Learned estimates of DFT results for materials that may not exist:

We ran ML-DFT-r2SCAN on the (20-21) surface of Zr3Ga2Ag6Sb (P-6m2) and found that its work function is 4.22 eV.

When a Ti0.6La0.4O1.31N0.33/GaAs gate stack is calculated with ML-r2SCAN with hybrid band edges (remark: a learned potential made the glass; this method failed a lab check), the electron barrier is 1.04 eV.

We ran ML-DFT-r2SCAN on GaVO4 (gallium vanadate) (P-1, No. 2) and found that its electronic permittivity is 3.97.

When Ga2O5Sr2 (Imma, No. 74) is calculated with ML-DFT-r2SCAN, the estimated band gap is 2.19 eV.